Task: estimate the ML-r2SCAN+rVV10 result for In₂BAs₃ (No. 119).
Answer: estimated logarithmic volume derivative of the minimum direct bandgap -5.10 eV

Task: estimate the ML-r2SCAN+rVV10 result for the magnesium indium phosphide Mg₃InP₃ (No. 62).
Answer: estimated logarithmic volume derivative of the minimum direct bandgap 0.47 eV

Q: What does ML-r2SCAN+U give for CrTi₃Ge₂(PO₄)₆ (No. 1)?
A: The estimated logarithmic volume derivative of the minimum direct bandgap is 0.22 eV.

Task: estimate the ML-r2SCAN+rVV10 result for the osmium iodide OsI₄ (No. 61).
Answer: estimated logarithmic volume derivative of the minimum direct bandgap 0.63 eV

Q: What does ML-r2SCAN+rVV10 give for the strontium calcium molybdenum oxide Sr₂CaMoO₆ (No. 87)?
A: The estimated logarithmic volume derivative of the minimum direct bandgap is -1.78 eV.

Task: estimate the ML-r2SCAN+rVV10 result for C20H36ClCuN4 (I-4m2).
Answer: estimated logarithmic volume derivative of the minimum direct bandgap -0.70 eV

Q: What does ML-r2SCAN give for the molybdenum sodium fluoride MoNa₂F₈ (No. 14)?
A: The estimated logarithmic volume derivative of the minimum direct bandgap is 0.09 eV.

Q: What does ML-r2SCAN+rVV10 give for C₁₃H₁₈N₂O₇ (No. 1)?
A: The estimated logarithmic volume derivative of the minimum direct bandgap is 0.94 eV.

Task: estimate the ML-r2SCAN+U result for the hafnium zirconium oxide Hf₃Zr₅O₁₅ (No. 42).
Answer: estimated logarithmic volume derivative of the minimum direct bandgap 2.14 eV

Task: estimate the ML-r2SCAN result for Ba2CaTeO6 (R-3).
Answer: estimated logarithmic volume derivative of the minimum direct bandgap -8.72 eV

Task: estimate the ML-r2SCAN+U result for the tin gallium oxide SnGaO₃ (No. 63).
Answer: estimated logarithmic volume derivative of the minimum direct bandgap -4.90 eV

Task: estimate the ML-r2SCAN+U result for the beryllium manganese gadolinium oxide Be₃Mn₂Gd₄O₁₆ (No. 1).
Answer: estimated logarithmic volume derivative of the minimum direct bandgap 0.73 eV